{"compound": "YZn/6H-SiC(000-1) metal-semiconductor junction", "method": "ML-r2SCAN with HSE06 band edges", "remark": "this method failed a lab check", "φBn [eV]": 1.87}
{"compound": "iridium(111)/cobalt monosilicide (001) (FeSi structure) stack", "method": "ML-r2SCAN+rVV10", "remark": "this method failed a lab check", "W_sep [J/m^2]": 4.32}
{"compound": "crystalline W3TaC4 on amorphous Al2O3", "method": "ML-r2SCAN meta-GGA", "remark": "a learned potential made the glass; this method failed a lab check", "effective metal work function [eV]": 4.03}
{"compound": "triclinic CuV2O6", "space_group": "P-1, no. 2", "method": "ML-r2SCAN+U", "predicted electronic band gap [eV]": 2.01}
{"compound": "tetragonal ZnMo4WN4", "space_group": "P-4, no. 81", "method": "ML-r2SCAN meta-GGA", "intrinsic resistivity at 300 K [μΩ cm]": 43.4}
{"compound": "amorphous (GeO2)0.88(TiO2)0.12", "method": "ML-r2SCAN with HSE06's shift", "remark": "a learned potential made the glass; this method failed a lab check", "predicted Tauc band gap [eV]": 5.00}
{"compound": "CsGd(TeO3)2", "space_group": "P-1", "method": "ML-HSE06 hybrid DFT", "ε∞": 3.19}
{"compound": "Cs6MgV2O8Te", "space_group": "P-3m1", "method": "ML-r2SCAN meta-GGA", "formation energy per atom [eV atom⁻¹]": -2.30}
{"compound": "hafnium trialuminide/4H-SiC(0001) metal-semiconductor junction", "method": "ML-r2SCAN with HSE06 band edges", "remark": "this method failed a lab check", "φBn [eV]": 1.17}
{"compound": "hexagonal SbPtGa(10-10) surface", "space_group": "P-62m, no. 189", "method": "ML-r2SCAN meta-GGA", "surface formation energy [J/m^2]": 0.60}
{"compound": "monoclinic Mg19NpAg13", "space_group": "Cm, no. 8", "method": "ML-r2SCAN+rVV10", "predicted electronic band gap [eV]": 0.00}
{"compound": "amorphous Si15Sb21Se10S54", "method": "ML-HSE06 hybrid DFT", "remark": "a learned potential made the glass", "predicted band gap (tail states excluded) [eV]": 2.71}
{"compound": "AgNiGaSe3", "space_group": "Cm", "system": "neutral Ag vacancy, Ag-rich", "method": "ML-r2SCAN meta-GGA", "formation enthalpy [eV]": 0.28}
{"compound": "cubic Cu3Ru4O12", "space_group": "Im-3, no. 204", "method": "ML-r2SCAN meta-GGA", "bulk elastic modulus [GPa]": 242}
{"compound": "amorphous (ZrO2)0.734(Nb2O5)0.266", "method": "ML-r2SCAN+rVV10", "remark": "a learned potential made the glass", "mass density [g/cm3]": 5.12}
{"compound": "orthorhombic K2AgTaSe4", "space_group": "Fddd, no. 70", "method": "ML-r2SCAN+rVV10", "predicted electronic band gap [eV]": 2.30}
{"compound": "trigonal TaRh2B2", "space_group": "P3121, no. 152", "system": "migration of the boron vacancy, path: the easiest", "method": "ML-r2SCAN on a learned potential's paths", "migration energy ΔEm [eV]": 1.67}
{"compound": "monoclinic LiZnBeAlS4(100) surface", "space_group": "P21, no. 4", "method": "ML-r2SCAN meta-GGA", "E_vac − E_VBM [eV]": 6.63}
{"compound": "Ce3TiO8", "space_group": "P2", "system": "(112) surface", "method": "ML-r2SCAN meta-GGA", "surface formation energy [J/m^2]": 0.94}
{"compound": "tetragonal RbLiZnPo2", "space_group": "I-4m2, no. 119", "system": "temperature: 300", "method": "ML-r2SCAN+rVV10", "r2SCAN-BTE orientationally averaged lattice thermal conductivity at 300 K in the isotopically pure limit [W/m-K]": 1.28}
{"compound": "tetragonal Li2ZnIn8", "space_group": "P4/mmm, no. 123", "method": "ML-r2SCAN meta-GGA", "formation energy per atom [eV atom⁻¹]": -0.11}
{"compound": "rhombohedral InNi3Sn9As6S4", "space_group": "R-3m, no. 166", "method": "ML-r2SCAN meta-GGA", "formation energy per atom [eV atom⁻¹]": -0.26}
{"compound": "RbNaHfS3", "space_group": "Cc", "method": "ML-r2SCANh", "remark": "without LO-TO splitting", "maximum zone-center phonon frequency (no LO-TO splitting) [1/cm]": 379}
{"compound": "monoclinic BaPu(PO4)2", "space_group": "C2/m, no. 12", "method": "ML-r2SCAN meta-GGA", "predicted electronic band gap [eV]": 1.25}
{"compound": "orthorhombic Ca2NiAuIn4", "space_group": "Amm2, no. 38", "method": "ML-r2SCAN meta-GGA", "G-modulus [GPa]": 33.4}
{"compound": "rhombohedral PbI2(11-23) surface", "space_group": "R-3m, no. 166", "method": "ML-r2SCAN+rVV10", "E_vac − E_VBM [eV]": 6.35}
{"compound": "amorphous (SiO2)0.734(Sc2O3)0.266", "method": "ML-r2SCAN meta-GGA", "remark": "a learned potential made the glass", "predicted Eg including tail states [eV]": 4.30}
{"compound": "amorphous Si89Al11 oxynitride with 19% N", "method": "ML-HSE06 hybrid DFT", "remark": "a learned potential made the glass", "predicted Eg including tail states [eV]": 5.09}
{"compound": "orthorhombic Ge2SiN4", "space_group": "Imma, no. 74", "system": "germanium interstitial migration, ion charge: 2, path: the easiest", "method": "ML-r2SCAN on a learned potential's paths", "migration energy ΔEm [eV]": 0.87}
{"compound": "tetragonal Y4Zn3Cu", "space_group": "P4/mmm, no. 123", "method": "ML-r2SCAN meta-GGA", "G-modulus [GPa]": 37.7}
{"compound": "amorphous (Ta2O5)0.645(Al2O3)0.224(SrO)0.131", "method": "ML-HSE06 hybrid DFT", "remark": "a learned potential made the glass", "predicted Eg including tail states [eV]": 4.76}
{"compound": "R-3m RbLaS2(0001)/P-3m1 lanthanum oxysulfide (0001) interface", "method": "ML-r2SCAN+rVV10", "remark": "this method failed a lab check", "W_sep [J/m^2]": 0.21}